Crystal; Space group; Method; Birefringence
Sr2Pt3O8; R-3m, No. 166; ML-r²SCAN; 0.564
Sr2TaTlH2O8; P2/c, No. 13; ML-HSE06, of the electrons alone, at long wavelengths; 0.076
RbNdS2; R-3m; ML-HSE06; 0.220
NaI; I4/mmm, No. 139; ML-r2SCAN, of the electrons alone, at long wavelengths; 0.008
MoSnSe4; I41/a; ML-HSE06; 0.646
Ba2Mg3Cl10; C2/m; ML-HSE06; 0.018
Rb2Sn2O5; P2_1/c, No. 14; ML-r²SCAN; 0.094
K2Na(NH2)3; P4_2/m, No. 84; ML-HSE06; 0.015
ReS3F; P2/c; ML-r2SCAN and r2SCAN+rVV10; 0.843
NaSr2LiMo4H2O14; P1; ML-HSE06; 0.047
SrLa3CoTi3O12; P1, No. 1; ML-HSE06; 0.090
CaGaCrO4; P-1, No. 2; ML-HSE06; 0.075
CaMoO4; I4_1/a, No. 88; ML-HSE06; 0.035
SnTiGeO5; Pnma, No. 62; ML-HSE06, on the structure from r2SCAN+U, of the electrons alone, at long wavelengths; 0.099
Mg4Sb2O9; P-3c1; ML-r²SCAN; 0.028
K2MgV2O7; P-421m; ML-r2SCAN+U and HSE06; 0.062
Cr(BBr4)Br; C2/c, No. 15; ML-HSE06; 0.173
BaHfTiSi2O9; P2, No. 3; ML-HSE06; 0.064
Ca2CoScO6; P2_1/c, No. 14; ML-r2SCAN+U and HSE06; 0.044
Ce3AgSiS7; P63; ML-HSE06; 0.027
CsClO3; R3m; ML-r²SCAN; 0.087
C2H3KN4O4; P2_1/c, No. 14; ML-HSE06, of the electrons alone, at long wavelengths; 0.271
MnNbMoO6; P4_2nm, No. 102; ML-r2SCAN+U and HSE06; 0.126
Sr3MgMoO7; I4mm, No. 107; ML-r2SCAN+U and PBEsol+U; 0.043